Estimates from a network trained on simulations for materials that may not exist (not simulated directly)

With ML-r²SCAN, we obtain for Co6 Ir1 Pt5 [P4/mmm, #123] a ħω_p of 5.73 eV.

With ML-r²SCAN, we obtain for RaFeO3 [Pm-3m] a ħω_p of 3.15 eV.

With ML-r²SCAN, we obtain for Pd1 Pt1 Rh1 Sn4 Y2 [Pmc2$_{1}$, #26] a ħω_p of 3.86 eV.

With ML-r²SCAN, we obtain for Mg5Rh2Pt [Pbam] a ħω_p of 3.90 eV.

With ML-r²SCAN, we obtain for As2 Hf5 P8 Zr8 [C2/c, #15] a ħω_p of 2.90 eV.

Calculations on La6RhPt2 [P21/c] with ML-r²SCAN yield a ħω_p of 1.81 eV.

Calculations on CaPt2Sb3 [C2/m] with ML-r²SCAN yield a ħω_p of 3.10 eV.

Calculations on Ag3 Au2 Ca2 In9 Ni2 [I4/mmm, #139] with ML-r²SCAN yield a ħω_p of 4.81 eV.

Calculations on Al1 Ho1 V4 [Cmmm, #65] with ML-r²SCAN yield an unscreened plasma frequency ω$_{p}$ from the r²SCAN functional of 2.21 eV.

Calculations on Yb3P2S8 [P-3m1] with ML-r²SCAN+rVV10 yield a ħω_p of 0.52 eV.

Calculations on Pd1 Rh2 S4 [C2/m, #12] with ML-r²SCAN yield a ħω_p of 2.69 eV.

Calculations on B1 C1 Cl1 F2 Ti2 [Pnma, #62] with ML-r²SCAN+rVV10 yield a ħω_p of 1.72 eV.

Calculations on Zr2SnGeTe2 [P-4m2] with ML-r²SCAN yield a ħω_p of 2.42 eV.

Calculations on Bi1 La4 S2 [Cmcm, #63] with ML-r²SCAN yield a ħω_p of 1.98 eV.

Calculations on Mn1 Rh2 Sn1 [I4/mmm, #139] with ML-r²SCAN yield a ħω_p of 4.07 eV.

With ML-r²SCAN, we obtain for orthorhombic Tm-123 a ħω_p of 2.22 eV.

Calculations on Er1 Pt2 Si2 [P4/nmm, #129] with ML-r²SCAN yield a ħω_p of 4.98 eV.

Calculations on Ca3 Mg4 Pt4 [Immm, #71] with ML-r²SCAN yield a ħω_p of 3.93 eV.

With ML-r²SCAN, from the Fermi surface, we obtain for B1 C1 Hf3 [Cmcm, #63] a directionally averaged Drude plasma energy of 3.74 eV.

With ML-r²SCAN, we obtain for Ta3Nb4Co6 [Im-3] a ħω_p of 2.32 eV.

Calculations on As32 Be16 Ge7 Pt1 Sn8 [P2, #3] with ML-r²SCAN yield a ħω_p of 1.18 eV.

With ML-r²SCAN, we obtain for Mn5Si2B [I4/mcm] a ħω_p of 2.86 eV.

Calculations on Au1 Ga7 Ti3 V8 [Fm$\bar{3}$m, #225] with ML-r²SCAN yield a ħω_p of 1.67 eV.

With ML-r²SCAN, we obtain for Ba6 Fe2 In1 [Immm, #71] a ħω_p of 1.37 eV.